# Surrogate-model predictions for known or invented materials (not first-principles results)

We ran ML-r2SCAN and r2SCAN+rVV10 on MgSr₃Ba₂Te₆ [C2/m] and found that its static permittivity is 13.2.

When IrTiAs [F4̄3m] is calculated with ML-DFT (r2SCAN), the static permittivity is 24.0.